Within ML-DFT-r2SCAN, crystalline Ta3Ni on top of amorphous Al2O3 (remark: a learned potential made the glass) is found to have a rigid work of separation of 3.27 J/m^2.

(SiO2)0.623(Y2O3)0.198(MgO)0.18 glass was studied in ML-DFT-r2SCAN (remark: a learned potential made the glass), where its estimated band gap (tail states included) equals 4.61 eV.

Within ML-r²SCAN+rVV10, (WO3)0.876(Al2O3)0.124 glass (remark: a learned potential made the glass) is found to have a formation energy E_f of -2.38 eV atom⁻¹.

Within an ML model of a dielectric-dependent hybrid + spin-orbit coupling, the junction between LaScO3 and LaSc0.5Ga0.5O3 grown on AgNbO3(001) (remark: this method failed a lab check) is found to have a valence band lineup (LaScO3 measured from LaGa0.5Sc0.5O3) of 0.06 eV.

Al3Sc (111) bonded to B-terminated NbB2 (0001) was studied in ML-r²SCAN+rVV10 (remark: this method failed a lab check), where its work of separation equals 3.16 J/m^2.

Within ML-DFT-r2SCAN, VMg2YbO6 (#2) is found to have an electron effective mass m* of 43 m₀.

BaSnO3/Ba0.5Sr0.5HfO3 on Ca0.5Pb0.5Hf0.25Sn0.75O3(001) was studied in an ML model of a dielectric-dependent hybrid + spin-orbit coupling (remark: this method failed a lab check), where its valence band lineup (BaSnO3 measured from Ba0.5Sr0.5HfO3) equals -0.22 eV.

Ti5Si3 (0001) on a CaZn2As2 (0001) substrate was studied in ML-r²SCAN+rVV10 with HSE06 band edges (remark: this method failed a lab check), where its electron barrier height equals 0.62 eV.

ordered Sr0.875Ca0.125 (#225) was studied in ML-DFT-r2SCAN, where its shear elastic modulus equals 6.2 GPa.

Within ML-r²SCAN+rVV10 with HSE06 band edges, the K2SiF6 (111)/BaMg2Bi2 (10-11) heterojunction is found to have a valence band lineup (K2SiF6 measured from BaMg2Bi2) of -7.25 eV.

Al2CuSn2Pd2 (#131) was studied in ML-DFT-r2SCAN, where its estimated band gap equals 0.00 eV.

Within ML-HSE06 + spin-orbit coupling, Si0.25Ge0.75/Si0.0625Ge0.90625Sn0.03125 on Si0.5Ge0.5(110) (remark: this method failed a lab check) is found to have a conduction band lineup (Si0.0625Ge0.90625Sn0.03125 measured from Si0.25Ge0.75) of -0.05 eV.

Within ML-DFT-r2SCAN, Na4Mg3V3O12Cl (#173) is found to have a K_0 of 57 GPa.

Cr6SbPt3Te2 (#12) was studied in ML-DFT-r2SCAN, where its shear elastic modulus equals 32.3 GPa.

the PaN (111)/Te2O5 (001) interface was studied in ML-r²SCAN+rVV10 (remark: this method failed a lab check), where its work of separation equals 4.76 J/m^2.

Within ML-DD-RSH-CAM, Cu substituting for Mg (Cu_Mg) in MgSO4·H2O (#15) (remark: further charges may be stable) is found to have an ε(+/0) − E_v of 1.97 eV.